Machine-learning estimates, not calculations

formula; space group; case; functional; result
rutile SnO2; P42/mnm; Sb at a site normally held by Sn as a nearest neighbour of the Cu interstitial; ML-predicted HSE06; fixed-charge binding energy for Sb_Sn(+1) + Cu_i(+2) → Sb_Sn–Cu_i(+3) -0.8 eV
wurtzite ZnO; -; one Li atom in an interstitial position immediately neighbouring the Hf_Zn substitutional defect; surrogate HSE06; charge-neutral pair binding energy -0.93 eV